ML-r²SCAN+rVV10 with HSE06 band edges predicts that K(110) on BAs(110) (zinc blende structure) has an n-SBH of 1.1 eV.
ML-r²SCAN+rVV10 with HSE06 band edges gives rutile-structured SiO2(110) covered by Ti(0001) an n-SBH of 3.3 eV.